Estimates, from a fitted model

# ML-estimated band gap [eV]; ML-estimated Debye temperature [kelvin]
NdWN$_{3}$ is 1.3 401
In$_{0.8}$Ga$_{0.2}$As$_{0.86}$P$_{0.14}$ is 0.72 262
Li$_{0.95}$Na$_{0.05}$VO$_{3}$ is 3.0 430
K$_{0.03}$Rb$_{0.97}$TmTe$_{2}$ is 2.4 174
Nd$_{2}$Cu$_{3}$Ni$_{2}$Bi$_{6}$O$_{24}$ is 1.2 354
hexagonal Ti$_{2}$SN$_{2}$ (space group No. 194) is 1.6 615
PbS0.09Se0.91 is 0.23 167
CrAgSeS is 0.76 187
EuCdSnSe$_{4}$ is 1.9 177
Zr$_{0.004}$Ti$_{0.016}$Ge$_{0.99}$Te is 0.66 215
Gd$_{1.98}$Eu$_{0.02}$O$_{2}$S is 4.6 371
Pb0.8In0.2Te0.45Se0.35S0.2 is 0.57 166
Te$_{2}$Cl is 1.3 163
Mg$_{0.54}$Mn$_{0.46}$GeN$_{2}$ is 2.8 576
Li0.5Ga0.36Zn0.64Ge1.5N3 is 3.3 593
Rb2BaVGaO6 is 3.5 292
Ag$_{6}$PSe$_{5}$I is 1.5 142
tetragonal Ti$_{0.99}$As$_{0.01}$O$_{2}$ (space group No. 141) is 3.2 608
LaIn$_{2}$Ag$_{3}$S$_{6}$ is 1.7 228
KTaTiO$_{5}$ is 3.4 426
Eu$_{3}$AsS$_{4}$I is 1.9 213
SnS0.74Se0.26 is 1.0 211
BaYSi$_{4}$As$_{7}$ is 1.2 298
Rb5P3IrS12 is 2.1 182
Ba$_{0.5}$Ca$_{0.5}$O is 5.0 391
K$_{4}$Zr$_{2.95}$P$_{0.05}$Se$_{15}$ is 1.8 186
Ba$_{2}$NaCu$_{2.8}$Ag$_{0.2}$S$_{5}$ is 0.47 257
Zn$_{0.99}$Mn$_{0.01}$S is 3.7 339
Zr0.98Hf0.02TaN3 is 1.6 530
Si$_{0.85}$Ga$_{0.15}$ is 0.75 520
GdBS3 is 2.8 305
ErBiO$_{3}$ is 2.9 287